## CaScVP4O16 (No. 9)
ML-HSE06 results
estimated band gap with spin-orbit coupling: 2.17 eV